These calculated values have been blurred a little, so none is exact

## monoclinic ZrO₂, Ga–Nb complex (GaZr–NbZr)
approximate DFT-HSE06 results
E_b (neutral defects, isolated defects minus complex): 3.63 eV

## Si, Ga–Fe complex (Ga_{Si}–Feᵢ)
approximate DFT-HSE06 results
remark: at or just beyond a band edge in HSE06
(0/1−) acceptor level above the valence band: 1.47 eV

## HfO2 in Pca21, Cr migration by the interstitial mechanism, polar orthorhombic, charge +3, unpaired electrons: 3
approximate DFT-r2SCAN results
E_m along [0 0 1]: 3.58 eV

## 4H-SiC, Si–O complex (Si_{C}–Oᵢ)
approximate DFT-HSE06 results
E_b (Si_{C}⁰ + Oᵢ²⁻ ⇌ (Si_{C}–Oᵢ)²⁻, isolated defects minus complex): 0.26 eV

## A-La₂O₃, F–vacancy complex (FO–VLa)
approximate DFT-HSE06 results
remark: F_O–v_La can rearrange into a lower defect
E_b (F_{O}¹⁻ + V_{La}³⁻ ⇌ (F_{O}–V_{La})⁴⁻, isolated defects minus complex): 0.51 eV

## GaN, Be–vacancy complex (BeGa–VGa)
approximate DFT-HSE06 results
remark: Be_Ga–v_Ga(0) can rearrange into a lower defect; Be_Ga–v_Ga can rearrange into a lower defect
(0/1−) acceptor level above the valence band: 1.21 eV

## zinc-blende GaAs in F-43m, Be on Ga's site next to interstitial Li
approximate DFT-HSE06 results
E_b (Be_{Ga}¹⁻ + Liᵢ¹⁺ ⇌ (Be_{Ga}–Liᵢ)⁰, isolated defects minus complex): 0.26 eV

## ZnO, H–H complex (Hᵢ–Hᵢ)
approximate DFT-HSE06 results
E_b (neutral defects, isolated defects minus complex): -0.52 eV

## β-Si₃N₄, C–P complex (CN–PSi)
approximate DFT-HSE06 results
remark: some electrons of C_N–P_Si(-4) may be the host's own; C_N–P_Si(-4) may not be converged; some electrons of P_Si(-3) may be the host's own
E_b (C_{N}¹⁻ + P_{Si}³⁻ ⇌ (C_{N}–P_{Si})⁴⁻, isolated defects minus complex): -1.19 eV

## HfZrO₄ in Pc, Mg–H complex (Mg_{Hf}–Hᵢ), chemically ordered alloy
approximate DFT-HSE06 results
(1−/3−) transition level above the valence band: 4.33 eV

## diamond-cubic C in Fd3̄m, migration of the Ge interstitial, neutral charge state, unpaired electrons: 2
approximate DFT-r2SCAN results
remark: If the spin changes on the way, to 0 unpaired electrons, the barrier in r2SCAN could be as low as 7.22 eV, or lower if opposite spins part; If the spin changes on the way, to 0 unpaired electrons, the barrier in HSE06 could be as low as 7.20 eV, or lower if opposite spins part
energy barrier for three-dimensional migration: 7.8 eV

## θ-Al₂O₃ in C2/m, migration of the Si interstitial, neutral charge state
approximate DFT-HSE06 results
E_m along [0 1 0]: 0.75 eV

## InGaZnO4 in P2/m, B migration by the interstitial mechanism, ordered crystalline, charge +3
approximate DFT-r2SCAN results
E_m along [0 1 0]: 1.13 eV

## α-quartz SiO₂ in P3₂21, migration of the Pd interstitial, 1+ charge state, unpaired electrons: 1
approximate DFT-HSE06 results
E_m along [0 0 1]: 0.45 eV

## MgO in Fm-3m, Ga on Mg's site next to a vacancy of O
approximate DFT-HSE06 results
E_b (Ga_{Mg}¹⁺ + V_{O}¹⁺ ⇌ (Ga_{Mg}–V_{O})²⁺, isolated defects minus complex): -0.19 eV

## c-BN, O–S complex (ON–SN)
approximate DFT-HSE06 results
E_b (O_{N}¹⁺ + S_{N}¹⁺ ⇌ (O_{N}–S_{N})²⁺, isolated defects minus complex): -0.46 eV

## fluorite CaF₂, vacancy–F complex (V_{Ca}–Fᵢ)
approximate DFT-HSE06 results
remark: the host may rearrange around v_Ca(0)
E_b (neutral defects, isolated defects minus complex): 1.41 eV

## GaSb, Be–vacancy complex (BeGa–VGa)
approximate DFT-HSE06 results
remark: Be_Ga–v_Ga(-1) may not be converged
E_b (Be_{Ga}¹⁻ + V_{Ga}¹⁻ + h⁺ ⇌ (Be_{Ga}–V_{Ga})¹⁻, isolated defects minus complex): 0.1 eV

## beta-Ga2O3 in C2/m, F on O's site next to interstitial H
approximate DFT-HSE06 results
E_b (Fermi level in the middle of the gap, isolated defects minus complex): -0.61 eV

## Ge, Ga–S complex (GaGe–SGe)
approximate DFT-HSE06 results
E_b (neutral defects, isolated defects minus complex): 1.59 eV

## AlN, migration of the Co interstitial, 1+ charge state, unpaired electrons: 2
approximate DFT-r2SCAN results
(0 0 1) in-plane migration barrier: 1.02 eV

## cubic Sc₂O₃, vacancy–vacancy complex (VO–VSc)
approximate DFT-HSE06 results
remark: the host may rearrange around v_O–v_Sc(+2)
E_b (V_{O}²⁺ + V_{Sc}⁰ ⇌ (V_{O}–V_{Sc})²⁺, isolated defects minus complex): 1.07 eV

## anatase TiO₂ in I4₁/amd, Ti vacancy (VTi)
approximate DFT-HSE06 results
remark: the host may rearrange around v_Ti(0)
(0/4−) transition level above the valence band: 1.45 eV

## hafnon (HfSiO₄), Si–vacancy complex (SiHf–VHf)
approximate DFT-HSE06 results
remark: Si_Hf–v_Hf(-4) may not be converged
(2−/4−) transition level above the valence band: 1.86 eV

## α-quartz GeO₂ in P3₁21, migration of the W interstitial, 2+ charge state
approximate DFT-r2SCAN results
remark: r2SCAN's barrier changed by +0.51 eV from the smaller supercell to the larger, so it may not be converged in the cell's size; In r2SCAN a form with the displaced host atom further from the guest, or the host further rearranged, lies up to 0.1 eV below the lowest compact form
E_m along [0 0 1]: 2.3 eV

## bulk 2H-WS₂ in P6₃/mmc, migration of the La interstitial, 3+ charge state
approximate DFT-HSE06 results
remark: r2SCAN's barrier changed by -0.44 eV from the smaller supercell to the larger, so it may not be converged in the cell's size
(0 0 1) in-plane migration barrier: 1.87 eV